Learned estimates of DFT results for real and hypothetical materials (not first-principles results):

ML-r²SCAN gives Al<sub>13</sub>Ba<sub>7</sub> (space group P2) a plasma frequency of 1.85 eV.

ML-HSE predicts that the Cl<sub>O</sub> defect in BaCa<sub>4</sub>O<sub>6</sub>Ra (space group P-3m1) (remark: further charges may be stable) has a transition level above valence band (+1/0) of 3.98 eV.

ML-r²SCAN gives K4B6Sb11 (space group F23) (temperature: 300) a mean lattice thermal conductivity with one isotope of each element at 300 K by the Boltzmann equation in r2SCAN of 0.283 W/(m K).

ML-r²SCAN gives Si<sub>0.63</sub>Y<sub>0.19</sub>Sc<sub>0.18</sub>O<sub>x</sub>N<sub>y</sub> glass (N/(N+O) = 0.25) (remark: a learned potential made the glass) an estimated gap with tail states of 3.50 eV.

ML-r²SCAN gives amorphous Y42Si32Mg26 oxide (remark: a learned potential made the glass) a formation energy of -3.33 eV/atom.

ML-r²SCAN predicts that Au<sub>11</sub>Pd<sub>2</sub>SnSr<sub>3</sub>Th<sub>6</sub> (space group Pm) has a shear modulus of 25.1 GPa.

ML-r2SCAN+rVV10 predicts that KZnScTe3 (space group Cmcm) has an estimated band gap of 1.17 eV.

ML-r²SCAN predicts that Ni<sub>2</sub>Ge deposited on InAs(110) has an interface energy of 1.00 J/m².

ML-r²SCAN predicts that Cr<sub>2</sub>O<sub>9</sub>Rh<sub>4</sub> (space group P-3c1) has a shear modulus of 105 GPa.

ML-HSE predicts that lanthanum vanadate (LaVO<sub>4</sub>) (space group I4<sub>1</sub>/a) has an electronic permittivity of 4.20.

ML-r²SCAN gives the Zn_Au + Au_Zn antisite pair in Au<sub>2</sub>GaIn<sub>2</sub>O<sub>4</sub>Zn (space group Imma) (charge: 0) an energy to exchange two nearby atoms of 1.53 eV.

ML-r²SCAN gives Ba<sub>3</sub>LiNbO<sub>6</sub> (space group R-3c) a hole mass of 4.2 m_e.

ML-r²SCAN predicts that Ge<sub>20</sub>Hf<sub>54</sub>Se<sub>26</sub> glass (remark: a learned potential made the glass) has a static dielectric constant of 18.0.

ML-r²SCAN predicts that Al<sub>0.86</sub>P<sub>0.14</sub>O<sub>1.64</sub> glass (remark: a learned potential made the glass) has a static dielectric constant of 7.44.

ML-r²SCAN predicts that the V<sub>Mg</sub><sup>0</sup> defect in As<sub>2</sub>MgO<sub>4</sub> (space group P4<sub>2</sub>/mbc) (Mg-rich) has a formation energy of 9.32 eV.

ML-r2SCAN+rVV10 with HSE06 band edges gives NiAl(110)/PbSe(111) (remark: this method failed a lab check) an electron barrier of 0.12 eV.